Neural-network predictions for possibly hypothetical materials.

Calculations on Sc₂₂CsC₁₇ (P1̄, no. 2) with ML-r2SCAN yield a V/N of 15.6 Å³/atom.
Calculations on MnRaSbF (P4/nmm, no. 129) with ML-PBEsol+U yield a R (below Eg) of 0.218.
With ML-DD-RSH-CAM, we obtain for a W_Ta center in yttrium orthotantalate (YTaO₄) (P2/c, no. 13) (remark: further charges may be stable) a (−1/0) level's depth below the conduction band minimum of 1.38 eV.
Calculations on Ir₄Cu₃Ga₆Zr₃Ba (Pmmm, no. 47) with ML-r2SCAN yield an interband imaginary permittivity ε″ at 0.75 eV of 36.9.
With ML-HSE06 + spin-orbit coupling, we obtain for the Ga₀.₅₆₂₅In₀.₄₃₇₅Sb–AlAs heterointerface, pseudomorphic on InAs(001) a predicted band gap of In₀.₄₃₇₅Ga₀.₅₆₂₅Sb of 0.330 eV.
With ML-r²SCAN+rVV10 shifted to the HSE06 gap, we obtain for C₁₁Cs₈O₄ (P1̄, no. 2) a long-wavelength refractive-index anisotropy of 0.111.
Calculations on CuMgLa (Pmma, no. 51) with ML-r2SCAN yield an interband imaginary permittivity ε″ at 1.5 eV of 23.4.
Calculations on Ni₈Cu₆MnHf₆ (Cm, no. 8) with ML-r2SCAN yield a transport spin polarisation of 4 %.